According to ML-r²SCAN+rVV10 shifted to the HSE06 gap, C6H14F4HfSr2O2 (space group C2/c) has a Δn at 589 nm of 0.031. At the ML-r²SCAN+rVV10 shifted to the HSE06 gap level, C12H10BrNO (space group P-1) shows a Δn at 589 nm of 0.50.